We used a machine-learned model to estimate what the named method would give for every value below; these are not calculations or measurements. Some random noise has been added.

With the estimated DFT-r2SCAN functional, the dopant segregation energy for a single Ru interstitial at the interface that Si(111) forms with WNi₄ (relaxed from COD 1523560) (remark: an idealized interface) works out to -2.3 eV.
For a layer of AgMg(110) on a substrate of Mg-terminated aluminium diboride-structured MgB₂(0001) with 8.9 B atoms per square nanometre sandwiched between them (remark: this method has passed no lab check, and failed one on pairs that react), the work of separation (relaxed separated slabs minus the joined interface, per unit area, with the impurity on its preferred side) at the estimated r2SCAN+rVV10 level of theory is 1.74 J/m2.
At the estimated DFT-HSE06 level, the binding energy E_b (neutral defects, positive = bound) for the (Ta_Si + S_Ge) complex in zinc-blende Si0.5Ge0.5 (atomically ordered alloy) is about 1.4 eV.
For the relaxed work of separation (impurity left on the energetically preferred surface) of an overlayer of In(101) on La-terminated X1 oxyorthosilicate-structured La₂SiO₅(010) with N at a dose of 1.1e15 cm^-2 at the buried interface (remark: this method failed a lab check: a work of adhesion's change between two substrates), estimated r2SCAN+rVV10 yields 0.37 J/m2.
If you need the energy of segregation (dopant at the optimal interface site minus dopant in the semiconductor) for the Ti₃Rh₅ (relaxed from COD 1523696)/SiGe(110) heterointerface hosting an interstitial Ni atom (remark: an idealized interface), estimated DFT-r2SCAN gives -1.4 eV.
If you need the E_bind (energy cost of separating the pair) for neutral defects for Ag on Ge's site next to P on Si's site in zinc-blende SiGe (F-43m, an ordered alloy), estimated DFT-HSE06 gives 1.82 eV.
The estimated DFT-HSE06 functional places the E<sub>b</sub> (neutral pair from neutral constituents, energy cost of separating the pair) for the V<sub>Mo</sub>–Cr<sub>i</sub> center in 2H-moly disulfide (P6<sub>3</sub>/mmc) at 6.2 eV.
We consider the interface between Cd(0001) and Al-terminated 211 MAX-structured Ti₂AlN(0001) containing a sheet density of 7.5e14 P atoms per cm² (remark: not checked against measurements), for which the estimated DFT-r2SCAN work of separation is about 0.4 J/m2.
The estimated DFT-HSE06 complex binding energy (> 0 is attractive) for neutral pair from neutral constituents for substitutional Ba paired with substitutional Ag (Ba_Si–Ag_Si) in diamond cubic Si (Fd-3m, cubic) is 1.67 eV.
